ML estimates for known or invented materials.

K3Si(SeNa)S3·Na2Se in No. 2 | ML-DFT (r2SCAN) | static dielectric constant ε0 7.6
Mg2SeS in No. 156 | ML-r2SCAN and r2SCAN+rVV10 | static dielectric constant ε0 6.49
Mg2Hf7O16 in No. 148 | ML-DFT (r2SCAN) | static dielectric constant ε0 19.1
NaCrW2O8 in No. 13 | ML-r2SCAN+U and HSE06 | static dielectric constant ε0 12.7
RaSr3Mn4O12 in No. 15 | ML-r2SCAN+U and HSE06 | static dielectric constant ε0 38.6
BiTaO4 in No. 2 | ML-DFT (r2SCAN) | static dielectric constant ε0 52.9
KSeHfN in No. 14 | ML-r2SCAN and r2SCAN+rVV10 | static dielectric constant ε0 14.2
Cu2SiS3 in No. 59 | ML-r2SCAN+U+rVV10 | static dielectric constant ε0 9.3
AcTc2O8I in No. 11 | ML-r2SCAN, with HSE06's ε∞ | static dielectric constant ε0 8.4
CaZn2S3 in Cmc21 | ML-HSEsol | static dielectric constant ε0 8.3
Ca4ZrTiSe8 in No. 62 | ML-r2SCAN+U | static dielectric constant ε0 25.4
Zr2SiGeW2O12 in No. 2 | ML-r2SCANh | static dielectric constant ε0 18.3